# ML estimates for real and hypothetical materials (not calculations)

* La2SiO4S (Pbcm): ML-DFT-HSE06 optical polarizability 15.5 Å³ per formula unit